Surrogate-model predictions

a film of Pm-3m ScAl<sub>3</sub>(110) on Fd-3m ZnGa<sub>2</sub>O<sub>4</sub>(110) was studied in ML-r2SCAN+rVV10 (remark: this method failed a lab check: work of separation), where its W<sub>sep</sub> equals 2.6 J/m2.
Within ML-r2SCAN+rVV10, I-42d CuInTe2(110) on Fm-3m LiI(110) is found to have a W<sub>sep</sub> of 0.49 J/m2.